{"compound": "orthorhombic Ti4HfO6", "space_group": "Cmcm, No. 63", "method": "ML-DFT (r2SCAN)", "predicted band gap [eV]": 0.0}
{"compound": "Rb2MgNp2Se6", "space_group": "C2/m", "system": "(20-1) surface", "method": "ML-r2SCAN+rVV10", "ionization potential [eV]": 4.0}
{"compound": "tetragonal Co6Zn4Al2Zr", "space_group": "P4/mmm, No. 123", "method": "ML-r2SCAN+rVV10", "predicted band gap [eV]": 0.0}
{"compound": "tetragonal Ir2SiO6", "space_group": "P-42_1m, No. 113", "method": "ML-DFT (r2SCAN)", "predicted band gap [eV]": 0.0}